# Values estimated by a neural network

Q: What does ML-r²SCAN give for Hf in Al at 600 K?
A: The free energy of segregation to grain boundaries is -0.33 eV.

Task: estimate the ML-r2SCAN+rVV10 result for amorphous Ba14.4Ge14La11.6O59.9 (remark: a learned potential made the glass).
Answer: Young's modulus 55 GPa

Task: estimate the ML-r²SCAN result for AgCa3Pd [Fm-3m].
Answer: plasma frequency 3.92 eV

Task: estimate the ML-r2SCAN+rVV10 result for CaSTe4·2H2O [C2/c] (remark: without LO-TO splitting).
Answer: top optical phonon 3024 cm-1

Task: estimate the ML-r2SCAN+rVV10 result for ZnSnO3(11-20) (R3c)/SiS2(010) (Ibam) (remark: this method failed a lab check).
Answer: work of separation 0.34 J/m²

Task: estimate the ML-r2SCAN+rVV10, from the Fermi surface result for As2BaCu2 [I4/mmm].
Answer: mean plasma frequency 4.30 eV

Q: What does ML-r2SCAN, quasi-harmonic to first order give for BiCs3O3 [P213]?
A: The mean linear thermal expansion at 300 K by r2SCAN is 25.2 10⁻⁶/K.

Q: What does ML-HSEsol give for CsYHgO3 [R-3m] (remark: without LO-TO splitting)?
A: The top optical phonon is 679 cm-1.

Q: What does ML-r²SCAN give for La4Rh2Ag5 [P2/m]?
A: The plasma frequency is 3.02 eV.

Task: estimate the ML-r²SCAN result for AlNiRuZn [F-43m].
Answer: plasma frequency 5.48 eV

Q: What does ML-r2SCAN+rVV10 with HSE06 band edges give for 1L-Bi2Te3 contacted by Tl(10-10) (remark: this method failed a lab check)?
A: The electron barrier is -0.81 eV.

Task: estimate the ML-r²SCAN result for Tc7Ti(211) [Im-3m].
Answer: surface energy 2.97 J/m2